{"formula": "Li4InIr3S8", "sg": "R-3m", "xc": "ML-DFT (r2SCAN)", "mean electron mass [m_e]": 0.58}
{"formula": "PaInTlCl6", "sg": "P-31c, no. 163", "xc": "ML-r²SCAN+rVV10", "mean electron mass [m_e]": 27.4}
{"formula": "Cmc21 Ag2GeS3(100) on Fd-3m Ge(110)", "xc": "ML-r²SCAN+rVV10 with HSE06 band edges", "valence offset (film less substrate) [eV]": -1.22}
{"formula": "Zn/In2AsP(001) contact", "xc": "ML-DFT (r2SCAN)", "interface energy [J/m²]": 0.52}
{"formula": "InHgBiS4", "sg": "Imma, no. 74", "xc": "ML-DFT (r2SCAN)", "remark": "without LO-TO splitting", "top optical phonon [cm-1]": 318}
{"formula": "AuLaBaSeS2", "sg": "Cmcm, no. 63", "case": "temperature: 300", "xc": "ML-r²SCAN+rVV10", "mean lattice thermal conductivity with one isotope of each element at 300 K by the Boltzmann equation in r2SCAN [W/(m K)]": 1.30}
{"formula": "Y2SrS4", "sg": "C2/m, no. 12", "case": "N-on-S substitution", "xc": "ML-r²SCAN+rVV10 with HSE06 band edges", "remark": "further charges may be stable", "transition level above valence band (0/-1) [eV]": 0.67}
{"formula": "crystalline HfNbN2/ZrO2 gate stack", "xc": "ML-DFT (r2SCAN)", "remark": "a learned potential made the glass; this method failed a lab check", "effective work function [eV]": 3.82}
{"formula": "MnAsS3", "sg": "C2/m", "xc": "ML-r²SCAN+rVV10", "predicted band gap [eV]": 1.39}
{"formula": "Li2AgTaTe4", "sg": "P-42m", "case": "Te on Ta's site", "xc": "ML-r²SCAN+rVV10 with HSE06 band edges", "remark": "further charges may be stable", "transition level above valence band (0/-1) [eV]": 1.10}
{"formula": "bilayer PbO", "xc": "ML-r²SCAN+rVV10", "remark": "this method failed a lab check", "work of separation [J/m²]": 0.352}
{"formula": "zinc-blende magnesium sulfide", "case": "Ru-on-S substitution", "xc": "ML-r²SCAN with HSE06 band edges", "remark": "further charges may be stable", "transition level above valence band (0/-1) [eV]": 3.06}